Estimates, from a fitted model

# ML-estimated energy gap [eV]; ML-estimated highest phonon frequency [cm⁻¹]; ML-estimated Debye temperature [kelvin]; ML-estimated rigidity modulus [gigapascals]
In2NiAg3SbS8 = 1.37 350 211 18.8
Al₂P₄Sr₃ (space group C2/c) = 1.97 420 334 32.5
Sn₀.₉Zr₀.₁O₂ = 4.08 790 549 99
Na4MgSn2Se6 = 1.98 270 209 15.1
Ca₂H₂O₉Si₄ = 7.19 1900 518 40.8
Ni₀.₉₉Zn₀.₀₁F₂ (space group Fm3̄m) = 6.11 520 466 46.4
Ga₂MgS₆Si = 3.68 560 320 23.9
GdLi₅O₁₆W₄ = 4.33 960 377 40.8
SnBi0.69Sb1.31Te4 (space group R-3m) = 0.27 160 163 18.9
Sn₀.₂Ge₀.₈S = 1.45 330 253 20.0
Cs₃Ta₀.₁₂Nb₁.₈₈AsSe₁₁ = 1.37 350 148 9.2
AgGeLa₃Se₇ = 1.98 270 226 27.5
NaLi₀.₉₆K₀.₀₄O = 4.69 520 599 37.8
BaN₂Ti = 1.64 800 381 49.1
Na5AlSe4 = 3.01 370 228 12.0
Ca2NiMoO6 (space group P21/c) = 1.93 800 514 72